formula; symmetry; system; method; remark; result
(0001)-oriented Al1 Ga1 O3 surface; R-3, #148; -; ML-r2SCAN; -; ionization potential 6.77 eV
Cu1 Fe7 Mg6 O17; Pmn2₁, #31; temperature: 300; ML-r2SCAN; -; mean lattice thermal conductivity with one isotope of each element at 300 K by the Boltzmann equation in r2SCAN 7.7 W/(m K)
Cs2Rb2TeSe; P-6; -; ML-r2SCAN+rVV10; -; mean lattice thermal conductivity with one isotope of each element at 300 K by the Boltzmann equation in r2SCAN 0.55 W/(m K)
C16 Hf13 Mo3; R3m, #160; neutral point defect V_C, C-rich; ML-r2SCAN; -; formation energy 0.30 eV
cubic K₂Te (110) covered by hexagonal TaGe₂ (10-10); -; -; ML-r2SCAN+rVV10 with HSE06 band edges; this method failed a lab check; electron barrier 0.85 eV
C3 Nb5 Sc1; C2/m, #12; -; ML-r2SCAN; -; formation energy -0.54 eV/atom
Zn3MoN4; Pmn21; Sn on Mo's site; an ML model of the study of a defect (r2SCAN, against HSE06's band edges, with one trapped carrier's self-interaction removed); further charges may be stable; defect's formation energy in mid-gap, under the growth that favours it 3.73 eV
huntite (CaMg₃(CO₃)₄); -; point defect Oᵢ; ML-HSE06; further charges may be stable; transition level above valence band (0/-1) 2.75 eV
Ca3MgIrO5; Pnma; (110) surface; ML-r2SCAN; -; surface energy 1.08 J/m2
CuSb2AsO6; Fdd2; (110) surface, from the bulk band edges; ML-HSE06; -; ionization potential 6.05 eV
Ca1 Cl9 Mn2 Tl3; P-3m1, #164; -; ML-r2SCAN+U+rVV10; -; hole mass 5.9 m_e
film of trigonal SrMg₂Bi₂ (10-11) on cubic BaF₂ (111); -; -; ML-r2SCAN+rVV10 with HSE06 band edges; -; valence offset (film less substrate) 6.65 eV
Cu1 S2 Se1 Sn1 Y1; Cmcm, #63; -; ML-r2SCAN; -; hole mass 1.14 m_e
Hf1 K2 Se3; P-42m, #111; -; ML-r2SCAN+rVV10; -; bulk modulus 22.8 GPa
Ba0.5Pb0.5Hf0.5Ti0.5O3/SrHf0.75Ti0.25O3 on GdScO3(001); -; -; an ML model of a dielectric-dependent hybrid+SOC; this method failed a lab check; electron barrier from the first layer into the second 0.43 eV
Cl2 Ge2 Te3; P-4, #81; -; ML-r2SCAN; -; electronic permittivity by r2SCAN 5.85
MgGa2Ti3O10; P-1; (01-2) surface; ML-r2SCAN; -; ionization potential 7.30 eV
B3 Ge1 Te1; Pnnm, #58; -; ML-r2SCAN; -; electronic permittivity by r2SCAN 9.4
a-C₃₇O₁₀Si₅₃ (mass density 2.517 g cm⁻³); -; -; ML-r2SCAN+rVV10; a learned potential made the glass; Young's modulus 188 GPa
interface between YTi and a-SiO₂; -; -; ML-r2SCAN; "a learned potential made the glass; this method failed a lab check"; effective work function 3.15 eV
(010)-oriented Ga3 In2 N2 Sb3 surface; Imm2, #44; -; ML-r2SCAN+rVV10; -; surface energy 0.64 J/m2
Ge1 La1 N1 O2; I2₁2₁2₁, #24; -; ML-r2SCAN; -; electronic permittivity 4.49
amorphous Y44Si29Hf27 oxynitride with 24% N; -; -; ML-r2SCAN with HSE06's shift; "a learned potential made the glass; this method failed a lab check"; predicted Tauc gap 4.25 eV
(0001)-oriented Al1 C2 Sc3 surface; P6₃/mmc, #194; -; ML-RPBE; -; adsorption energy of CO by RPBE -2.08 eV
(10-12)-oriented B1 Se1 surface; P-3m1, #164; -; an ML model of the study of adsorption in HSE06+D4 (starting from r2SCAN+rVV10's structures); -; adsorption energy of S by HSE06+D4 -0.02 eV
(312)-oriented Br1 F7 Zn1 surface; I4/m, #87; -; ML-r2SCAN+rVV10; -; surface energy 0.23 J/m2
interface between crystalline TaZr and a-Al₂O₃; -; -; ML-r2SCAN; a learned potential made the glass; unrelaxed work of separation 3.73 J/m²
Si₀.₁₈₇₅Ge₀.₇₅Sn₀.₀₆₂₅/Ge₀.₈₁₂₅Si₀.₁₈₇₅, pseudomorphic on Si₀.₈₇₅Sn₀.₁₂₅(110); -; -; ML-HSE06+SOC; this method failed a lab check; hole barrier from the first layer into the second 0.16 eV
Dy7 Fe2 Ir2; Cmmm, #65; -; ML-r2SCAN; -; formation energy -0.37 eV/atom
Rb4Br3F; P2/c; -; ML-r2SCAN+rVV10; -; predicted band gap 4.83 eV
BaSrZnAl; R3m; -; ML-r2SCAN+rVV10; -; predicted band gap 0.00 eV
La1 Ni2 Si2; P3m1, #156; (Ni_Si + Si_Ni) defect complex, charge: 0; ML-r2SCAN; -; energy to exchange two nearby atoms 1.41 eV